Surrogate-model predictions

1. R-3m RbDyO2(10-14) covered by P63/mmc RhTe(10-11): ML-estimated r²SCAN+rVV10 (remark: this method failed a lab check: work of separation) work of separation 0.81 J m-2
2. P63/mcm Ti5Si3(0001) on P4/mmm NbIr(101): ML-estimated r²SCAN+rVV10 work of separation 4.33 J m-2
3. P4/nmm SrHCl(001) covered by Pm-3m LaPd3(100): ML-estimated r²SCAN+rVV10 (remark: this method failed a lab check: work of separation) work of separation 0.76 J m-2
4. Pm-3n Nb3Te(110) on C2/c Cu6Sn5(001): ML-estimated r²SCAN+rVV10 work of separation 3.86 J m-2
5. Fm-3m RbI(110) on Ama2 Sr2GeSe4(010): ML-estimated r²SCAN+rVV10 work of separation 0.38 J m-2
6. C2/c CaAl4O7(110) covered by Fd-3m ScNi2(111): ML-estimated r²SCAN+rVV10 (remark: this method failed a lab check: work of separation) work of separation 2.2 J m-2
7. Ibam SiSe2(010) covered by Fm-3m MgSe(100): ML-estimated r²SCAN+rVV10 work of separation 0.21 J m-2
8. Pnma CoB(210) covered by Pm-3m TiIr3(110): ML-estimated r²SCAN+rVV10 work of separation 4.69 J m-2
9. P-6m2 MoC(11-20) covered by Pm-3m NbRh3(110): ML-estimated r²SCAN+rVV10 work of separation 4.7 J m-2
10. Fd-3m LiGa(110) on Cmcm V2B3(010): ML-estimated r²SCAN+rVV10 work of separation 2.9 J m-2
11. Fm-3m LaP(100) covered by P-4m2 AlInAs2(001) [zincblende (100)]: ML-estimated r²SCAN+rVV10 work of separation 1.11 J m-2
12. P63/mmc Ru2B3(10-11) covered by Pm-3m HoHg(111): ML-estimated r²SCAN+rVV10 work of separation 3.38 J m-2
13. F-43m ZnTe(110) covered by P-3m1 Ag2F(01-11): ML-estimated r²SCAN+rVV10 (remark: this method failed a lab check: work of separation) work of separation 0.89 J m-2
14. Fm-3m Ag(110) covered by P6/mmm YSi2(11-20): ML-estimated r²SCAN+rVV10 work of separation 1.64 J m-2
15. P-3m1 Ho2O2Se(0001) covered by Fd-3m C(111): ML-estimated r²SCAN+rVV10 work of separation 1.58 J m-2
16. P-3m1 CaMg2N2(0001) covered by I4/mcm Ni2B(110): ML-estimated r²SCAN+rVV10 (remark: this method failed a lab check: work of separation) work of separation 1.96 J m-2
17. Fm-3m PbF2(111) covered by P-3m1 HfS2(0001): ML-estimated r²SCAN+rVV10 work of separation 0.28 J m-2
18. P21/c La2SiO5(100) covered by Pm-3m HfRu(100): ML-estimated r²SCAN+rVV10 (remark: this method failed a lab check: work of separation) work of separation 1.91 J m-2
19. Cmcm Pd3Te2(110) covered by Pm-3m RuAl(100): ML-estimated r²SCAN+rVV10 work of separation 3.53 J m-2
20. Fm-3m NaF(100) covered by P63/mmc Re(0001): ML-estimated r²SCAN+rVV10 (remark: this method failed a lab check: work of separation) work of separation 0.46 J m-2
21. C2/m Ni3Sn4(001) covered by P63/mmc NbSe2(0001): ML-estimated r²SCAN+rVV10 work of separation 1.16 J m-2
22. F-43m ZnSe(100) covered by P4/nmm LaSF(001): ML-estimated r²SCAN+rVV10 work of separation 0.85 J m-2
23. Fm-3m HoTe(100) covered by P42/mnm IrO2(110): ML-estimated r²SCAN+rVV10 work of separation 2.96 J m-2
24. P-3m1 SrZn2P2(10-11) covered by Cmc21 MoP2(010): ML-estimated r²SCAN+rVV10 (remark: this method failed a lab check: work of separation) work of separation 0.8 J m-2
25. Fm-3m NbC(100) on P4/mmm CuAu(101): ML-estimated r²SCAN+rVV10 work of separation 1.99 J m-2
26. Pm-3m ThTe(110) on Pnma PtSi(100): ML-estimated r²SCAN+rVV10 work of separation 2.42 J m-2
27. Pm-3m CuAu3(110) covered by I4/mcm Cr5B3(101): ML-estimated r²SCAN+rVV10 work of separation 3.46 J m-2
28. Pnma Nb2C(100) covered by Fm-3m Ag(110): ML-estimated r²SCAN+rVV10 work of separation 2.68 J m-2
29. R-3m Pt2Te3(0001) covered by Fm-3m Th(111): ML-estimated r²SCAN+rVV10 work of separation 1.71 J m-2
30. Zn(0001)/YTaO4(−111) (M′-fergusonite structure) interface: ML-estimated r²SCAN+rVV10 (remark: this method failed a lab check: a work of adhesion's change between two substrates) work of separation 0.47 J m-2
31. P-31m Li2ZrF6(10-10) covered by I41/a HfGeO4(001): ML-estimated r²SCAN+rVV10 work of separation 1.2 J m-2
32. P-3m1 La2O3(0001) covered by Cmce Bi2TeO6(110): ML-estimated r²SCAN+rVV10 work of separation 1.25 J m-2